Rough figures, taken from calculations and perturbed at random

{"formula": "polar orthorhombic HfO2", "sg": "Pca21", "case": "complex of C at an O site and substitutional Y on the Hf sublattice", "xc": "approximate HSE06", "remark": "the host may rearrange around C_O–Y_Hf(+5); C_O–Y_Hf(+5) may not be converged; the host may rearrange around C_O(+6); C_O(+6) may not be converged", "binding energy for C_O(+6) + Y_Hf(-1) → C_O–Y_Hf(+5) [eV]": 0.99}
{"formula": "Hf0.5Zr0.5O2 in hafnia's polar orthorhombic form, with Hf and Zr in alternate (001) planes", "case": "Ga replacing a Hf atom next to a vacant O site", "xc": "approximate HSE06", "binding energy (positive if they attract) (Ga_Hf(-1) + v_O(-1) → Ga_Hf–v_O(-2)) [eV]": 1.39}
{"formula": "zinc-blende GaAs", "sg": "F-43m", "case": "As_Ga-Sn_Ga complex", "xc": "approximate HSE06", "complex binding energy with E_F at the conduction band's bottom [eV]": -0.27}
{"formula": "zinc-blende CdTe", "case": "cadmium vacancy beside substitutional phosphorus on the tellurium sublattice", "xc": "approximate HSE06", "remark": "the host may rearrange around P_Te–v_Cd(0); P_Te–v_Cd can rearrange into a lower defect", "binding energy in the neutral charge state [eV]": 1.24}
{"formula": "alpha-quartz SiO2", "sg": "P3221", "case": "carbon on the silicon site paired with an extra, interstitial copper atom", "xc": "approximate HSE06", "remark": "the host may rearrange around C_Si–Cu_i(-1); C_Si–Cu_i can rearrange into a lower defect; the host may rearrange around Cu_i(-1)", "association energy for C_Si(0) + Cu_i(-1) → C_Si–Cu_i(-1) [eV]": 1.62}
{"formula": "bixbyite In2O3", "case": "In vacancy paired with substitutional Hf on the In site at nearest-neighbour distance", "xc": "approximate HSE06", "neutral-state association energy [eV]": 1.2}
{"formula": "sapphire (Al2O3)", "case": "C occupying one O site in the first coordination shell of F on the O sublattice", "xc": "approximate HSE06", "remark": "C_O–F_O(+4) may not be converged", "binding energy (positive if they attract) (C_O(+3) + F_O(+1) → C_O–F_O(+4)) [eV]": -1.07}
{"formula": "cubic InP", "sg": "F-43m", "case": "complex of tin substituting for indium and a V_In vacancy", "xc": "approximate HSE06", "remark": "Sn_In–v_In can rearrange into a lower defect; v_In can rearrange into a lower defect", "complex binding energy, Sn_In(+1) + v_In(-3) → Sn_In–v_In(-2) [eV]": 0.88}
{"formula": "diamond cubic Si", "sg": "Fd-3m", "case": "complex of interstitial Ni and a single C atom replacing Si at nearest-neighbour separation", "xc": "approximate HSE06", "binding energy for all-neutral constituents [eV]": 0.31}
{"formula": "4H-SiC", "case": "1NN complex of a single Cl atom replacing C with P substituting for C", "xc": "approximate HSE06", "complex binding energy, Cl_C(+1) + P_C(+1) → Cl_C–P_C(+2) [eV]": -0.52}
{"formula": "hafnon (HfSiO4)", "case": "one N atom in place of a host O atom and a single N atom replacing O side by side", "xc": "approximate HSE06", "binding energy of the pair in charge state +2 [eV]": 3.34}
{"formula": "wurtzite AlN", "sg": "P63mc", "case": "Si on Al's site next to a vacancy of Al", "xc": "approximate HSE06", "remark": "v_Al can rearrange into a lower defect", "binding energy with the Fermi level at the conduction band's bottom [eV]": 1.5}
{"formula": "hexagonal La2O3", "case": "complex of the La vacancy and a vacant O site", "xc": "approximate HSE06", "binding energy (positive if they attract) (v_La(-3) + v_O(+1) → v_La–v_O(-2)) [eV]": 0.83}
{"formula": "2H-WS2", "sg": "P63/mmc", "case": "complex of a Re atom occupying a W site and a H interstitial", "xc": "approximate HSE06", "remark": "the donor level of Re_W is probably too deep", "complex binding energy with E_F at the valence band's top [eV]": -0.72}
{"formula": "β-Ga2O3", "case": "Sn occupying one Ga site directly beside the Li_Ga substitutional defect", "xc": "approximate HSE06", "E_B (neutral) [eV]": 3.36}
{"formula": "rutile SnO2", "case": "nearest-neighbour pair of a single Al atom replacing Sn and substitutional N on the O site", "xc": "approximate HSE06", "remark": "the host may rearrange around Al_Sn–N_O(0)", "neutral complex dissociation energy [eV]": 0.36}
{"formula": "monoclinic ZrO2", "sg": "P21/c", "case": "Al_Zr-La_Zr complex", "xc": "approximate HSE06", "remark": "the host may rearrange around Al_Zr–La_Zr(0)", "neutral-state association energy [eV]": 2.27}
{"formula": "wurtzite GaN", "case": "complex of a single Ge atom replacing Ga and the In_Ga substitutional defect at nearest-neighbour separation", "xc": "approximate HSE06", "neutral-state association energy [eV]": 0.36}
{"formula": "orthorhombic Si2N2O", "case": "C-on-N substitution adjacent to one P atom in place of a host Si atom", "xc": "approximate HSE06", "complex binding energy, C_N(0) + P_Si(+1) → C_N–P_Si(+1) [eV]": 0.43}
{"formula": "C", "sg": "Fd-3m", "case": "first-neighbour pair formed by an interstitial C atom and N substituting for C", "xc": "approximate HSE06", "binding energy for all-neutral constituents [eV]": 5.78}
{"formula": "zinc-blende BAs", "case": "As on the B site next to interstitial H", "xc": "approximate HSE06", "fixed-charge binding energy (q = -1) [eV]": 1.19}
{"formula": "tetragonal GeO2", "case": "H_i-H_i complex", "xc": "approximate HSE06", "binding energy (positive if they attract) (H_i(+1) + H_i(+1) → H_i–H_i(+2)) [eV]": -0.21}